Learned estimates of DFT results for real and hypothetical materials:

compound & symmetry & method & m_h* (DOS) [mₑ] \\
\hline
S6OF11 & Amm2 & ML-r²SCAN+U & 6 \\
MnCa4GeF16 & Pm & ML-r²SCAN+U & 11 \\